Surrogate-model predictions

ML-DFT-HSE06 gives the H_i–Ga_Hf pair in ordered Hf0.5Zr0.5O2 [Pc, monoclinic] (ordered arrangement of the alloy atoms) a binding energy (neutral pair from neutral constituents, energy cost of separating the pair) of 5.02 eV.

ML-estimated DFT-HSE06 predicts that the Ti_In–Ti_In pair in bixbyite In2O3 has a binding energy (neutral pair from neutral constituents, energy cost of separating the pair) of -0.25 eV.

ML-estimated DFT-HSE06 gives Cl on Si's site next to interstitial Mn in diamond cubic Si [Fd-3m] a binding energy (EF at midgap, energy cost of separating the pair) of 1.27 eV.

surrogate DFT-HSE06 gives the Ti_Hf–Nb_Hf pair in o-HfO2 [Pca2_1, orthorhombic] a binding energy ((Nb_Hf-Ti_Hf)^4- from Nb_Hf^2- + Ti_Hf^2-, energy cost of separating the pair) of -0.34 eV.

surrogate DFT-HSE06 gives the Be_i–Y_Ga pair in wurtzite GaN a binding energy ((Y_Ga-Be_i)^2+ from Y_Ga^0 + Be_i^2+, energy cost of separating the pair) of 0.37 eV.

estimated DFT-HSE06 gives Ag on Al's site next to As on N's site in wurtzite AlN [P63mc] a binding energy (EF at the CBM, energy cost of separating the pair) of 0.33 eV.

surrogate DFT-HSE06 gives the Co_i–Be_B pair in zinc-blende BAs a binding energy (EF at the VBM, energy cost of separating the pair) of 0.81 eV.

ML-estimated DFT-HSE06 gives the W_Al–La_Al pair in alpha-Al2O3 a binding energy ((La_Al-W_Al)^+ from La_Al^0 + W_Al^+, energy cost of separating the pair) of 0.23 eV.

ML-DFT-HSE06 gives the Cu_C–Al_Si pair in β-SiC a binding energy (neutral pair from neutral constituents, energy cost of separating the pair) of 1.61 eV.

estimated DFT-HSE06 gives the Nb_Ga–La_Ga pair in beta-Ga2O3 [C2/m, monoclinic] a binding energy (neutral pair from neutral constituents, energy cost of separating the pair) of 0.15 eV.

estimated DFT-HSE06 gives the Cl_O–As_O pair in hexagonal La2O3 [P-3m1, trigonal] a binding energy ((As_O-Cl_O)^6+ from As_O^5+ + Cl_O^+, energy cost of separating the pair) of 0 eV.

ML-DFT-HSE06 predicts that the H_i–C_i pair in zinc-blende Si0.5Ge0.5 (ordered arrangement of the alloy atoms) has a binding energy ((C_i-H_i)^0 from C_i^0 + H_i^0, energy cost of separating the pair) of 1.99 eV.

ML-predicted DFT-HSE06 gives the Ni_i–Cu_i pair in diamond-cubic Ge [Fd-3m, cubic] a binding energy ((Cu_i-Ni_i)^+ from Cu_i^+ + Ni_i^0, energy cost of separating the pair) of 0.11 eV.

ML-DFT-HSE06 predicts that Zn on Ge's site next to interstitial vanadium (V, which isn't a vacancy) in α-quartz GeO2 [P3121] has a binding energy ((Zn_Ge-vanadium_i)^2+ from Zn_Ge^0 + vanadium_i^2+, energy cost of separating the pair) of 1.66 eV.

ML-predicted DFT-HSE06 gives the F_i–Y_Ga pair in zinc-blende GaAs [F-43m, cubic] a binding energy ((Y_Ga-F_i)^+ from Y_Ga^0 + F_i^+, energy cost of separating the pair) of 0.38 eV.

ML-predicted DFT-HSE06 gives the Ga_Si–Ag_Si pair in sinoite (Si2N2O) a binding energy ((Ag_Si-Ga_Si)^- from Ag_Si^0 + Ga_Si^-, energy cost of separating the pair) of 0.36 eV.

surrogate DFT-HSE06 gives the Zr_B–B_N pair in h-BN a binding energy ((B_N-Zr_B)^+ from B_N^0 + Zr_B^+, energy cost of separating the pair) of 0.86 eV.

surrogate DFT-HSE06 predicts that the Be_i–Mo_Si pair in hafnon (HfSiO4) has a binding energy ((Mo_Si-Be_i)^+ from Mo_Si^- + Be_i^2+, energy cost of separating the pair) of 1.81 eV.

ML-DFT-HSE06 predicts that the Sn_In–Al_In pair in zinc-blende InP has a binding energy ((Al_In-Sn_In)^+ from Al_In^0 + Sn_In^+, energy cost of separating the pair) of -0.02 eV.

ML-estimated DFT-HSE06 predicts that the Be_Zn–Ag_In pair in InGaZnO4 [P2/m, monoclinic] (ordered arrangement of the alloy atoms) has a binding energy ((Ag_In-Be_Zn)^0 from Ag_In^0 + Be_Zn^0, energy cost of separating the pair) of 0.3 eV.

ML-estimated DFT-HSE06 gives the Zn_i–H_i pair in wurtzite ZnO [P6_3mc, hexagonal] a binding energy ((H_i-Zn_i)^+ from H_i^+ + Zn_i^2+ + 2 e⁻, energy cost of separating the pair) of -0.23 eV.

ML-estimated DFT-HSE06 predicts that the Zn_Si–B_Zr pair in ZrSiO4 [I4_1/amd, tetragonal] has a binding energy ((B_Zr-Zn_Si)^0 from B_Zr^0 + Zn_Si^0, energy cost of separating the pair) of 1.51 eV.

ML-DFT-HSE06 gives the H_i–Cl_i pair in 2H-MoS2 a binding energy ((Cl_i-H_i)^0 from Cl_i^0 + H_i^0, energy cost of separating the pair) of 1.25 eV.

ML-predicted DFT-HSE06 gives the C_Ti–Ba_Ti pair in anatase TiO2 a binding energy (neutral pair from neutral constituents, energy cost of separating the pair) of 1.67 eV.

estimated DFT-HSE06 gives the W_Ga–Sb_In pair in CuAu-type In0.5Ga0.5As (ordered arrangement of the alloy atoms) a binding energy ((Sb_In-W_Ga)^3+ from Sb_In^2+ + W_Ga^+, energy cost of separating the pair) of -0.48 eV.

estimated DFT-HSE06 predicts that the Cl_O–Be_Zr pair in monoclinic ZrO2 [P2_1/c, monoclinic] has a binding energy ((Be_Zr-Cl_O)^- from Be_Zr^2- + Cl_O^+, energy cost of separating the pair) of 2.25 eV.

ML-DFT-HSE06 gives the Lu_La–Be_La pair in rhombohedral LaAlO3 [R-3c, rhombohedral] a binding energy ((Be_La-Lu_La)^0 from Be_La^0 + Lu_La^0, energy cost of separating the pair) of 0.06 eV.

estimated DFT-HSE06 gives Se on N's site next to Si on N's site in beta-Si3N4 [P63/m] a binding energy (neutral pair from neutral constituents, energy cost of separating the pair) of 2.94 eV.

ML-DFT-HSE06 predicts that the Y_Si–C_O pair in α-quartz SiO2 [P3_221, trigonal] has a binding energy (neutral pair from neutral constituents, energy cost of separating the pair) of 2.79 eV.

surrogate DFT-HSE06 predicts that the Ni_i–S_C pair in cubic diamond (C) has a binding energy ((S_C-Ni_i)^2+ from S_C^2+ + Ni_i^0, energy cost of separating the pair) of 0.14 eV.

estimated DFT-HSE06 predicts that La on Ce's site next to Zr on Ce's site in ceria (CeO2) [Fm-3m] has a binding energy ((La_Ce-Zr_Ce)^- from La_Ce^- + Zr_Ce^0, energy cost of separating the pair) of 0.26 eV.